Estimated by a model fitted to DFT

Pna21 CdP2(100)/I41/a SrWO4(001) stack
functional: ML-predicted r2SCAN+rVV10
W_sep: 0.6 J/m^2

I4/mmm In(110)/Fd-3m Si(100) stack
functional: ML-predicted r2SCAN+rVV10
remark: this method failed a lab check: work of separation
W_sep: 1.4 J/m^2

Fm-3m PrH2(111) on P-3m1 CaMg2Bi2(0001)
functional: ML-predicted r2SCAN+rVV10
remark: this method failed a lab check: work of separation
W_sep: 0.9 J/m^2

P4/nmm PbBrF(001)/Fm-3m RbCl(100) stack
functional: ML-predicted r2SCAN+rVV10
W_sep: 0.2 J/m^2

Fd-3m LaRu2(111)/Fm-3m LaMg3(111) stack
functional: ML-predicted r2SCAN+rVV10
W_sep: 3 J/m^2

P-6m2 WC(10-10) on Im-3m Nb(110)
functional: ML-predicted r2SCAN+rVV10
W_sep: 5.8 J/m^2

I41/amd Sn(101)/I4/mmm Th2N2Te(103) stack
functional: ML-predicted r2SCAN+rVV10
remark: this method failed a lab check: work of separation
W_sep: 0.9 J/m^2

Pnma MoGe2(101)/R-3m YOF(0001) stack
functional: ML-predicted r2SCAN+rVV10
remark: this method failed a lab check: work of separation
W_sep: 0.6 J/m^2

P63/mmc Re(10-10)/Im-3m Mo(100) stack
functional: ML-predicted r2SCAN+rVV10
W_sep: 5.3 J/m^2

P-4m2 Ga2AsP(001) [zincblende (100)]/Cmc21 Bi2GeO5(100) stack
functional: ML-predicted r2SCAN+rVV10
W_sep: 1.5 J/m^2

Pm-3m YAg(111)/P63/mmc Ru(10-11) stack
functional: ML-predicted r2SCAN+rVV10
W_sep: 3.3 J/m^2

Pnma Pd3B(001)/Pm-3m ScRh3(110) stack
functional: ML-predicted r2SCAN+rVV10
W_sep: 3.7 J/m^2

Pm-3n V3Sn(100) on Fd-3m Si(100)
functional: ML-predicted r2SCAN+rVV10
remark: this method failed a lab check: work of separation
W_sep: 3.3 J/m^2

Sr(111) on TaSi2(0001) (C40 structure)
functional: ML-predicted r2SCAN+rVV10
remark: this method has passed no lab check, and failed one on pairs that react
W_sep: 1.9 J/m^2

Amm2 BaTiO3(010) on P21/m Bi2In4S9(001)
functional: ML-predicted r2SCAN+rVV10
W_sep: 1 J/m^2

R-3m PtCoO2(0001)/R-3m SrCN2(01-12) stack
functional: ML-predicted r2SCAN+rVV10
remark: this method failed a lab check: work of separation
W_sep: 1.9 J/m^2

P63/mmc Ru(0001) on P42/mnm MgH2(110)
functional: ML-predicted r2SCAN+rVV10
remark: this method failed a lab check: work of separation
W_sep: 2.1 J/m^2

Pm-3n Nb3Ge(111)/P63/mmc WS2(0001) stack
functional: ML-predicted r2SCAN+rVV10
remark: this method failed a lab check: work of separation
W_sep: 1.2 J/m^2

P21/c Pd7Se2(001)/I4mm BaSrTi2O6(100) [perovskite (110)] stack
functional: ML-predicted r2SCAN+rVV10
remark: this method failed a lab check: work of separation
W_sep: 0.9 J/m^2

I4/mmm TiAl3(001) on P63/mmc Be(10-10)
functional: ML-predicted r2SCAN+rVV10
W_sep: 3.4 J/m^2

P-43m Cu3TaTe4(110)/F-43m BAs(110) stack
functional: ML-predicted r2SCAN+rVV10
W_sep: 0.7 J/m^2

I41/amd WB(001)/P42/mnm MoO2(001) stack
functional: ML-predicted r2SCAN+rVV10
W_sep: 2.1 J/m^2

I4/mmm VNi3(001)/Fm-3m HgF2(111) stack
functional: ML-predicted r2SCAN+rVV10
remark: this method failed a lab check: work of separation
W_sep: 3.3 J/m^2

F-43m CdSe(111)A on Fm-3m SrCl2(111)
functional: ML-predicted r2SCAN+rVV10
W_sep: 0.3 J/m^2